Estimates for ideal, clean interfaces

ML-estimated r²SCAN+rVV10 gives fluorite-type PtIn2(110) covered by rock-salt InTe(110) a work of interfacial separation of 1.4 J/m2. ML-estimated r²SCAN+rVV10 gives rhombohedral Y2C(0001) covered by cubic TbHg(111) a work of interfacial separation of 1.96 J/m2. ML-estimated r²SCAN+rVV10 predicts that hexagonal CuS(0001) covered by hexagonal Hf2S(10-12) has a work of interfacial separation of 3.58 J/m2. ML-estimated r²SCAN+rVV10 predicts that fcc Pt(110) covered by rhombohedral B13C2(0001) has a work of interfacial separation of 4.54 J/m2. ML-estimated r²SCAN+rVV10 predicts that perovskite GdGaO3(100) covered by cubic GaP(110) has a work of interfacial separation of 1.59 J/m2. ML-estimated r²SCAN+rVV10 gives tetragonal Pb2ZrTiO6(100) [perovskite (110)] covered by hexagonal Hf5Al3N(10-10) (remark: this method failed a lab check: work of separation) a work of interfacial separation of 2.77 J/m2. ML-estimated r²SCAN+rVV10 predicts that pyrochlore Bi2Ir2O7(111) covered by A15 Cr3Si(111) has a work of interfacial separation of 4.14 J/m2. ML-estimated r²SCAN+rVV10 gives tetragonal TiAl3(101) covered by tetragonal Hf2Ge(112) a work of interfacial separation of 3.39 J/m2. ML-estimated r²SCAN+rVV10 predicts that monoclinic ZrSe3(101) covered by rhombohedral LaCuO2(01-12) has a work of interfacial separation of 0.57 J/m2. ML-estimated r²SCAN+rVV10 gives orthorhombic Rb2PtS2(011) covered by orthorhombic NiSi(111) (remark: this method failed a lab check: work of separation) a work of interfacial separation of 0.97 J/m2. ML-estimated r²SCAN+rVV10 predicts that hexagonal Hf(0001) covered by orthorhombic NiSi(001) has a work of interfacial separation of 4.54 J/m2. ML-estimated r²SCAN+rVV10 predicts that cubic Ge(110) covered by CsCl-type YbPd(110) (remark: this method failed a lab check: work of separation) has a work of interfacial separation of 2.27 J/m2. ML-estimated r²SCAN+rVV10 predicts that P63mc CdBr2(0001) on Pnma Sr3SiO(100) has a work of interfacial separation of 0.67 J/m2. ML-estimated r²SCAN+rVV10 gives orthorhombic Pt3Ge2(101) covered by cubic TbHg(100) a work of interfacial separation of 3.51 J/m2. ML-estimated r²SCAN+rVV10 gives cubic Cs2PbCl6(100) covered by cubic ZrC(100) (remark: this method failed a lab check: work of separation) a work of interfacial separation of 0.31 J/m2. ML-estimated r²SCAN+rVV10 gives hexagonal GaN(10-10) covered by cubic SrTe(100) a work of interfacial separation of 0.73 J/m2. ML-estimated r²SCAN+rVV10 predicts that Fd-3m TiW(100) [bcc (100)] on I4/mmm In(110) has a work of interfacial separation of 2.98 J/m2. ML-estimated r²SCAN+rVV10 gives monoclinic HfO2(10-1) covered by rock-salt PaN(100) (remark: this method failed a lab check: work of separation) a work of interfacial separation of 2.29 J/m2. ML-estimated r²SCAN+rVV10 gives cubic SrHg(111) covered by cubic SrPd2(111) a work of interfacial separation of 1.97 J/m2. ML-estimated r²SCAN+rVV10 gives hexagonal Zr5Al3C(0001) covered by bcc Li(111) a work of interfacial separation of 2.08 J/m2. ML-estimated r²SCAN+rVV10 gives tetragonal MoSi2(110) covered by AlB2-type ThNi2(10-10) a work of interfacial separation of 4.18 J/m2. ML-estimated r²SCAN+rVV10 gives Pm-3m MgAu(111) on I4/mmm Sr4P2O(101) (remark: this method failed a lab check: work of separation) a work of interfacial separation of 1.37 J/m2. ML-estimated r²SCAN+rVV10 gives fcc Al(100) covered by cubic ZrC(100) a work of interfacial separation of 2.27 J/m2. ML-estimated r²SCAN+rVV10 gives cubic YSb(100) covered by tetragonal NbP(101) a work of interfacial separation of 1.59 J/m2. ML-estimated r²SCAN+rVV10 gives trirutile MgSb2O6(001) covered by hexagonal NbN(10-10) (remark: this method failed a lab check: work of separation) a work of interfacial separation of 1.98 J/m2. ML-estimated r²SCAN+rVV10 predicts that tetragonal Zr3GeO8(001) covered by orthorhombic Co2Si(100) (remark: this method failed a lab check: work of separation) has a work of interfacial separation of 2.02 J/m2. ML-estimated r²SCAN+rVV10 predicts that P63/mmc Zr(0001) on I-42d CdSnAs2(110) (remark: this method failed a lab check: work of separation) has a work of interfacial separation of 2.6 J/m2. ML-estimated r²SCAN+rVV10 gives Al(001) on B-ended VB2(0001) (aluminium diboride structure) (remark: this method has passed no lab check, and failed one on pairs that react) a work of separation (WoS) of 2.98 J/m2. ML-estimated r²SCAN+rVV10 predicts that Pnma LaGaO3(110) on P-3m1 HfS2(0001) has a work of interfacial separation of 0.36 J/m2. ML-estimated r²SCAN+rVV10 gives trigonal Ge2As2Te5(0001) covered by rhombohedral NiS(02-21) (remark: this method failed a lab check: work of separation) a work of interfacial separation of 0.55 J/m2. ML-estimated r²SCAN+rVV10 predicts that orthorhombic InGaN2(100) [wurtzite (11-20)] covered by tetragonal MgSiAs2(100) has a work of interfacial separation of 1.84 J/m2. ML-estimated r²SCAN+rVV10 predicts that β-In2S3(001) covered by monoclinic Pd7Se2(10-1) (remark: this method failed a lab check: work of separation) has a work of interfacial separation of 1.19 J/m2.